Estimated by a model fitted to DFT

Within ML-predicted r²SCAN+rVV10, delafossite PtCoO2(0001) grown on trigonal magnesium chloride (0001) (remark: this method failed a lab check: work of separation) is found to have a W_sep of 0.51 J/m^2.
I-4 Zr3Te(101) on P6/mmm LaZn5(10-10) was studied in ML-predicted r²SCAN+rVV10, where its W_sep equals 2.34 J/m^2.